Neural-network predictions for real and hypothetical materials (not simulated directly)

crystal & symmetry & case & functional & remark & result \\
\hline
Y$_{2}$Cu$_{3}$Zn$_{4}$ & Fmmm & (131) surface & ML-r2SCAN meta-GGA & - & surface energy per unit area 1.36 J/m² \\
BaMgGeS$_{4}$ & Cm & S vacancy (V$_{\mathrm{S}}$) & ML-HSE06 hybrid DFT & further charges may be stable & charge-state transition level (+1/0) referenced to the VBM 1.16 eV \\
a-Ge$_{21}$As$_{9}$Se$_{36}$S$_{34}$ & - & - & ML-HSE06 hybrid DFT & a learned potential made the glass & estimated electronic band gap ignoring tail states 2.67 eV \\
Hf$_{11}$Zr$_{13}$P$_{12}$Ru$_{12}$ & Immm & - & ML-r2SCAN meta-GGA & - & bare plasma frequency ω$_{pl}$ 2.39 eV \\
Fm-3m K$_{2}$Pt (111) deposited on P4/nmm Bi$_{2}$OS$_{2}$ (001) & - & - & ML-r2SCAN+rVV10 with HSE06 band edges & - & E$_{v}$(film) - E$_{v}$(substrate) 0.91 eV \\
NbAg$_{2}$Au$_{15}$Sn$_{2}$ & C2/m & (32-1) surface & ML-r2SCAN meta-GGA & - & adsorption energy of NH$_{3}$ calculated with the r²SCAN functional -1.15 eV \\
amorphous 59.6SiO$_{2}$-22.5Al$_{2}$O$_{3}$-9.9Y$_{2}$O$_{3}$-7.9CaO (mol%) & - & - & ML-r2SCAN+rVV10 & a learned potential made the glass & Young's modulus (Y) 90 GPa \\
Sr$_{4}$SbSe$_{2}$Br & Pna2$_{1}$ & - & ML-r2SCAN+rVV10 & - & average electron effective mass 0.44 mₑ \\